Values estimated by a neural network for materials that may not exist

1. bcc W(110) contact on Tl2BeF4(001): ML-r2SCAN+rVV10 with HSE06 band edges (remark: this method failed a lab check) Schottky barrier height for electrons 2.07 eV
2. CaO2(001) with a MgO2H2(0001) overlayer: ML-r2SCAN+rVV10 with HSE06 band edges valence band offset ΔE_v (positive if lower in CaO2) -0.07 eV
3. GaCoO3 (space group R32), (01-12) surface, from the bulk band edges: ML-DFT (r2SCAN) ionization energy 6.35 eV
4. Si78H22 glass (ρ = 2.107 g/cm³): ML-DFT (r2SCAN) (remark: a learned potential made the glass) ε(0) 13.4